These calculated values have been blurred a little, so none is exact.

For S-vacancy-assisted migration of S-site N in bulk 2H-MoS2 (1- charge state, unpaired electrons: 2), we find the approximate r2SCAN meta-GGA highest transition-state energy among solute hops to be 2.6 eV.
The approximate r2SCAN meta-GGA value of the highest transition-state energy among solute hops for Al-vacancy-assisted migration of Al-site Be in zinc-blende AlAs (4- charge state) (remark: The guest and the vacancy have formal charges of one sign, so they may repel, and be kept together only by the definition) is about 1.51 eV.
Going by approximate r2SCAN meta-GGA, the highest transition-state energy among solute hops for Ga-vacancy-assisted migration of Ga-site Sn in wurtzite GaN (2- charge state) should be about 1.1 eV.
Modelling F migration by the vacancy mechanism in ZrO2 (P42/nmc, tetragonal, on O's site, paired with a vacancy of O, charge +3) (remark: The guest and the vacancy have formal charges of one sign, so they may repel, and be kept together only by the definition) with approximate HSE06 hybrid DFT, one finds that the highest transition-state energy among solute hops is about 0.49 eV.
